Estimates from a network trained on simulations for materials that may not exist (not simulated directly).

compound  space group  functional  plasma frequency [eV]
La2PdPtAu  P21/m  ML-r²SCAN  3.0